About these data: all values are estimated by a machine-learned model of the named method and are neither calculated nor measured. Some random noise has been added.

As for SiGe, ordered as zinc blende (the real alloy is random) containing interstitial Ni and Be occupying one Si site as nearest neighbours (remark: all defects neutral), the pair binding energy with ML-estimated HSE06 comes out at 1.8 eV.
With ML-estimated r2SCAN+rVV10, the relaxed work of separation (cost per unit area of detaching the film, with the impurity on the more favourable face) for Bi(0001)/Ti-ended TiB2(0001) (aluminium diboride structure) with an amount of B equivalent to 1.71 ML between film and substrate (remark: this method has passed no lab check, and failed one on pairs that react) is 1.54 J/m².
This section concerns a dopant-vacancy complex of composition Si2SbV in Ge, whose total binding energy (neutral cluster relative to all its separate neutral parts, positive if bound) in ML-estimated HSE06 is 2.0 eV.
In the case of substitutional Zn on the Si site at the junction of PdSi (MnP type) and Si(110) (remark: an idealized interface), the segregation energy per atom (most stable interface position minus a position inside the semiconductor) from ML-estimated r2SCAN is -2.3 eV.
For the interfacial segregation energy (energy at the preferred interface site, taking the semiconductor interior as zero) for the ZrGe2/Ge(110) heterointerface hosting interstitial Mn (remark: an idealized interface), the ML-estimated r2SCAN value is about -2.3 eV.
For the pair binding energy (energy of the isolated neutral defects minus that of the neutral pair) of the nearest-neighbour pair of H substituting for Ge and substitutional O in Ge, ML-estimated HSE06 yields 1.7 eV.
Q: What is the ML-estimated HSE06 binding energy (neutral pair relative to its separate neutral parts, positive if bound) for a defect pair in Si with Mn at an interstitial site next to an extra Pd atom between lattice sites? A: about 1.06 eV.
System: Si substituting for S paired with the Au-on-Mo substitution at nearest-neighbour distance in monolayer MoS2; functional: ML-estimated HSE06; neutral-state binding energy: about 1.4 eV.
Checked the ML-estimated r2SCAN interfacial segregation energy for Ga at a site normally held by Si at the boundary between SiGe(110) and a film of VGe2 (CrSi2 type) (remark: an idealized interface) and got -0.3 eV.
For CoAl(110) on WSi-ended W5Si3(110) (W5Si3 structure) with B at an areal density of 9.0 nm^-2 where the two meet (remark: this method has passed no lab check, and failed one on pairs that react), the impurity-modified work of separation at the ML-estimated r2SCAN+rVV10 level of theory is 4.0 J/m2.
